Estimated by a model fitted to DFT

{"formula": "rutile germanium(IV) oxide", "case": "Ga-Ti pair (Ga_Ge–Ti_Ge)", "xc": "ML-HSE06", "remark": "shallow levels aren't counted", "transition level above valence band (0/-1) [eV]": 0.27}
{"formula": "MgO", "sg": "Fm-3m", "case": "As on Mg's site next to Li on Mg's site", "xc": "ML-predicted HSE06", "remark": "shallow levels aren't counted", "transition level above valence band (+1/0) [eV]": 2.89}
{"formula": "monoclinic gallium sesquioxide", "case": "In-Cr pair (In_Ga–Cr_i)", "xc": "ML-predicted HSE06", "remark": "shallow levels aren't counted", "transition level above valence band (+3/+2) [eV]": 1.33}
{"formula": "wurtzite GaN", "sg": "P63mc", "case": "Ni on Ga's site next to Zn on Ga's site", "xc": "ML-estimated HSE06", "remark": "shallow levels aren't counted", "transition level above valence band (+1/0) [eV]": 0.09}
{"formula": "alpha-quartz silicon(IV) oxide", "sg": "P3_221, #154", "case": "Sn-Zn pair (Sn_Si–Zn_Si)", "xc": "ML-predicted HSE06", "remark": "shallow levels aren't counted", "transition level above valence band (0/-1) [eV]": 2.03}
{"formula": "alpha-tin(II) oxide", "case": "C-F pair (C_O–F_i)", "xc": "ML-HSE06", "remark": "shallow levels aren't counted", "transition level above valence band (+5/+3) [eV]": 0.24}
{"formula": "ordered Hf0.5Zr0.5O2", "sg": "Pc, #7", "case": "C-Fe pair (C_O–Fe_i), ordered alloy", "xc": "estimated HSE06", "remark": "shallow levels aren't counted", "transition level above valence band (-1/-2) [eV]": 4.22}
{"formula": "h-BN", "sg": "P63/mmc", "case": "Mg on B's site next to Sn on B's site", "xc": "ML-estimated HSE06", "remark": "shallow levels aren't counted", "transition level above valence band (+2/+1) [eV]": 0.44}